Estimates, from a fitted model

Columns: ML-estimated bulk modulus B [GPa]; ML-estimated Debye temperature [K]; ML-estimated formation energy [eV/atom]; ML-estimated thermal conductivity [W/(cm K)]
NdH4O2: 52 370 -1.54 0.020
Sc0.64Zr0.36F3.4: 70 458 -4.12 0.046
Co0.1Ru0.9Te2: 112 303 -0.38 0.042
SmPS: 90 344 -1.77 0.026
Gd2Bi2Ge3O12: 106 348 -2.29 0.017
Ni7SnPtAu3: 176 268 -0.07 0.31
SrNiBi2O5 (space group Immm): 71 264 -1.69 0.015
Ca0.02Zn0.98O: 138 418 -1.83 0.20
Ba2Y0.03La0.97Cu3O6.85: 109 383 -2.11 0.060
SeOF4: 9.8 169 -1.44 0.014
Sr3C: 17.5 157 -0.07 0.11
Mg0.77Fe0.23O: 160 773 -2.73 0.10
Cs4ZnNi6S9: 28.2 203 -0.88 0.013
BiCl: 20.1 117 -0.64 0.012
Mg9Zr2Pd3: 68 311 -0.40 0.21
LaHO2: 78 341 -2.81 0.040
MgAu2C4N4: 19.8 199 0.18 0.027
Ba4Se5: 38.5 186 -2.11 0.011
Gd0.43Bi0.57FeO3: 141 384 -2.05 0.024
niobium monoselenide: 142 354 -0.78 0.21
B0.67C0.3N0.7: 262 1454 -0.98 1.8
Hf0.05Eu0.95CoGe3: 79 288 -0.51 0.13
triclinic Lu2PbO4 (space group P1, triclinic): 97 289 -3.03 0.022
EuMoAs3: 64 246 -0.69 0.043